Estimates from a network trained on simulations for real and hypothetical materials (not first-principles results).

Task: estimate the ML-r2SCAN+rVV10 result for a film of tetragonal HfH2(112) on scheelite-type HfGeO4(001) (remark: this method failed a lab check).
Answer: work of separation 2.11 J/m²

Task: estimate the ML-r2SCAN+rVV10 result for Si83C17 glass (at.%, density 2.241 g/cm³) (remark: a learned potential made the glass).
Answer: formation energy 0.32 eV/atom

Q: What does ML-r2SCAN+rVV10 with HSE06 band edges give for I4/mmm ZrH2(101) on P21/c La2SiO5(010), fit 2 (remark: this method failed a lab check)?
A: The electron barrier is 1.92 eV.

Q: What does ML-r2SCAN+rVV10 with HSE06 band edges give for Sn on Bi's site in BiIn2GaS6 (P21/m) (remark: further charges may be stable)?
A: The transition level above valence band (0/-1) is 1.09 eV.